Output of a DFT surrogate for known or invented materials.

| Formula | Space group | Functional | Effective mass of holes [mₑ] |
|---|---|---|---|
| KMnMo2O8 | No. 2 | ML-r2SCAN+U | 11.8 |